A fitted model's guesses (not calculations):

amorphous Mg–La–Ta–Si–O (17.3 at.% Mg, 13.3 at.% La, 6.4 at.% Ta, 3.2 at.% Si and 59.8 at.% O) was studied in ML-DFT-r2SCAN (remark: a learned potential made the glass), where its formation energy equals -3.2 eV/atom.